Estimates, from a fitted model

LaMn4Si8 (RT): ML-estimated shear modulus μ = 116 GPa